The tabulated ML-estimated transverse sound velocity of Br10Dy3HSr is 1512 m/s.